Machine-learning estimates, not calculations

Task: estimate the surrogate HSE06 result for interstitial Be next to interstitial Be in Si2N2O (space group Cmc21) (remark: shallow levels aren't counted).
Answer: E(+4/+2) − E_VBM 2.23 eV

Q: What does ML-estimated HSE06 give for Cl substituting for Te next to substitutional F on the Te site in zinc-blende ZnTe (remark: shallow levels aren't counted)?
A: The +2/0 level relative to the VBM is 1.28 eV.